Neural-network predictions for possibly hypothetical materials (not first-principles results).

Formula  Space group  System  Method  Remark  Result
F6 Ga1 Pb1 Tl1  P312  -  ML-PBE0  -  electronic dielectric constant 2.46
KVOCl4  C2  O vacancy  ML-HSE06  further charges may be stable  transition level ε(1+/0) measured from the VBM 1.91 eV
strontium sulfate  P21/c  -  ML-r2SCAN  -  electron band mass 0.50 mₑ
Gd3Si5 on GaN(000-1)  -  -  ML-r2SCAN with HSE06 band edges  this method failed a lab check; 4f levels left out  electron injection barrier 0.26 eV
As1 Hg1 K1 Ra1  F-43m  (100)-oriented surface  ML-r2SCAN+rVV10  -  surface formation energy 0.49 J/m²
H32 N2 O2 P32  P-1  -  ML-r2SCAN+rVV10  -  hole effective mass 5.1 mₑ
Ag2 Ge1 Ra1 S4  Ama2  -  ML-r2SCAN  -  electronic contribution to the dielectric constant from r2SCAN 5.63
P4/mmm TaRu(101)/Fm-3m Al(100) junction  -  -  ML-r2SCAN+rVV10  this method failed a lab check  work of separation per unit area 3.79 J/m²
Cs2 P1 S5  P-1  -  ML-r2SCAN and r2SCAN+rVV10  -  electronic dielectric constant 3.65
glassy Fe–Zr–Si–B (27 at.% Fe, 27 at.% Zr, 23 at.% Si and 23 at.% B)  -  -  ML-r2SCAN  a learned potential made the glass; the modulus is about 15% above a fully relaxed glass's  Young's modulus 163 GPa
O5 W1 Zr1  C2/c  -  ML-r2SCAN  -  hole effective mass 2.08 mₑ
La2Ni3 on Ga2AsSb(110)  -  -  ML-r2SCAN with HSE06 band edges  this method failed a lab check  electron injection barrier 0.11 eV
Fe1 In2 Mn1 O6  P2/m  -  ML-r2SCAN+U  -  incompressibility 181 GPa
As1 Ni8 Sb4 Zn3  R-3m  -  ML-r2SCAN  -  ΔE_f -0.17 eV atom⁻¹
Ag6 Sc1 Zn1  I4/mmm  (116)-oriented surface  ML-r2SCAN  -  surface formation energy 1.09 J/m²
YS on F-terminated diamond(001)  -  -  ML-r2SCAN with HSE06 band edges  this method failed a lab check  electron injection barrier 0.55 eV